Estimates, from a fitted model

For each compound: ML-estimated elastic constant C12 [GPa]; ML-estimated highest zone-centre phonon frequency [cm^-1]; ML-estimated melting point T_m [K]; ML-estimated Debye temperature [K]; ML-estimated thermal conductivity κ [W/(m K)]
ICo2Al2C is 61 691 1512 349 16.7
nickel(III) chloride is 14.7 373 653 244 2.63
Al1.48Ni2.52 is 137 375 1550 462 29.3
La2Mn2O7 is 108 687 1909 482 3.43
Li2Si0.97V0.03F6 is 23.3 787 798 488 3.34
Mo0.6V0.4 is 155 307 2318 422 103
ErRh2B2C is 158 1103 1988 355 19.7
Zn0.9Au0.1 is 66 205 810 269 58
Fe0.11Ni0.89 is 144 298 1670 456 106
Ag0.9Zn0.1 is 75 167 1117 218 208
RbInTe2 is 11.7 179 1044 141 0.94
Ho0.1Y0.9O0.7H1.6 is 49.1 1447 1504 453 2.75
SBr6 is 5.5 478 287 116 0.89
O0.99Cl0.01 is 6.2 1684 195 202 2.58
Sm3Sb7Au3 is 64 156 1295 205 13.6
PdAu4 is 159 158 1311 187 198
Cs2AgLaCl6 is 17.1 278 935 158 0.418
W5Ge3 is 185 310 2096 370 8.8
Mg0.97Mn0.03O2H2 is 43.5 3985 1000 572 13.7
FeSb is 56 255 1295 315 5.6
Nb1.5Mn1.5 is 58 244 2085 433 42.5
ErIr2B2N is 173 1022 2123 327 13.4
Si2Rh is 148 346 1582 391 42.1
Ge2Mn6Si is 74 382 1319 397 6.9